Surrogate-model predictions

Nb3B2(100)/zinc chloride (010) interface
functional: estimated r²SCAN+rVV10
remark: this method failed a lab check: work of separation
work per unit area to separate the interface into two free surfaces: 1.93 J/m²

SrAg5(0001)/yttrium diboride (11-20) interface
functional: estimated r²SCAN+rVV10
work per unit area to separate the interface into two free surfaces: 2.13 J/m²

Fm-3m ZrN(100) on P63/mmc Nb2GaC(10-10)
functional: estimated r²SCAN+rVV10
work per unit area to separate the interface into two free surfaces: 2.8 J/m²

nickel(110)/LuPd(100) interface
functional: estimated r²SCAN+rVV10
work per unit area to separate the interface into two free surfaces: 4.23 J/m²

TiAlN2(001) [rock salt (100)]/Sr2Nb5O9(001) interface
functional: estimated r²SCAN+rVV10
work per unit area to separate the interface into two free surfaces: 3.07 J/m²

BiTi8O7(010)/BaAg5(10-10) interface
functional: estimated r²SCAN+rVV10
work per unit area to separate the interface into two free surfaces: 1.39 J/m²

interface between CuZn(110) and TiAl-terminated Ti3AlN(001)
functional: estimated r²SCAN+rVV10
remark: this method has passed no lab check, and failed one on pairs that react
reversible work per unit area to separate the interface into two free surfaces: 2.79 J/m²

Y3Ge5(010)/calcium bromide (010) interface
functional: estimated r²SCAN+rVV10
remark: this method failed a lab check: work of separation
work per unit area to separate the interface into two free surfaces: 0.64 J/m²

Fm-3m Au(100) on P-6m2 MoP(10-11)
functional: estimated r²SCAN+rVV10
work per unit area to separate the interface into two free surfaces: 2.71 J/m²

NiMnSb(111)/vanadium dihydride (111) interface
functional: estimated r²SCAN+rVV10
work per unit area to separate the interface into two free surfaces: 2.57 J/m²

Mo3B2(201)/SrMg(100) interface
functional: estimated r²SCAN+rVV10
work per unit area to separate the interface into two free surfaces: 2.43 J/m²

titanium monoboride (001)/strontium hydride bromide (001) interface
functional: estimated r²SCAN+rVV10
remark: this method failed a lab check: work of separation
work per unit area to separate the interface into two free surfaces: 0.69 J/m²

Pmmn Cu3Sn(021) on Fm-3m Cu(111)
functional: estimated r²SCAN+rVV10
work per unit area to separate the interface into two free surfaces: 2.77 J/m²

zirconium monotelluride (10-11)/ScAlN2(100) [wurtzite (11-20)] interface
functional: estimated r²SCAN+rVV10
remark: this method failed a lab check: work of separation
work per unit area to separate the interface into two free surfaces: 1.91 J/m²

dicalcium stannide (001)/thorium oxytelluride (001) interface
functional: estimated r²SCAN+rVV10
work per unit area to separate the interface into two free surfaces: 0.64 J/m²

platinum monogermanide (001)/rubidium fluoride (100) interface
functional: estimated r²SCAN+rVV10
remark: this method failed a lab check: work of separation
work per unit area to separate the interface into two free surfaces: 0.36 J/m²

chromium dioxide (101)/iron platinum (001) interface
functional: estimated r²SCAN+rVV10
work per unit area to separate the interface into two free surfaces: 3.15 J/m²

mercury polonide (100)/ruthenium dioxide (110) interface
functional: estimated r²SCAN+rVV10
work per unit area to separate the interface into two free surfaces: 1.32 J/m²

I4/mmm MoSi2(101) on P2/c InNbO4(110)
functional: estimated r²SCAN+rVV10
remark: this method failed a lab check: work of separation
work per unit area to separate the interface into two free surfaces: 1.64 J/m²

HoTl(100)/titanium(10-10) interface
functional: estimated r²SCAN+rVV10
work per unit area to separate the interface into two free surfaces: 3.16 J/m²

orthorhombic strontium zirconate (001)/strontium fluoride (110) interface
functional: estimated r²SCAN+rVV10
work per unit area to separate the interface into two free surfaces: 0.93 J/m²

Fm-3m Au(100) on I-42m Cu2CdSnTe4(001)
functional: estimated r²SCAN+rVV10
remark: this method failed a lab check: work of separation
work per unit area to separate the interface into two free surfaces: 1.11 J/m²

BaMoO3(100)/strontium oxide (100) interface
functional: estimated r²SCAN+rVV10
remark: this method failed a lab check: work of separation
work per unit area to separate the interface into two free surfaces: 1.53 J/m²

Fm-3m ScS(100) on Ima2 Ca2Al2O5(110)
functional: estimated r²SCAN+rVV10
remark: this method failed a lab check: work of separation
work per unit area to separate the interface into two free surfaces: 0.9 J/m²